Neural-network predictions for real and hypothetical materials (not first-principles results).

We ran ML-r2SCAN+rVV10 on ZrNCl (P3221) and found that its predicted volume deformation potential of the band gap a_V is 0.3 eV.

When H4O12S3Zn (P-1) is calculated with ML-r2SCAN+rVV10, the predicted volume deformation potential of the band gap a_V is -1.9 eV.

We ran ML-r2SCAN on Ba3In2O13P2Sn (P3m1) and found that its predicted volume deformation potential of the band gap a_V is -6.7 eV.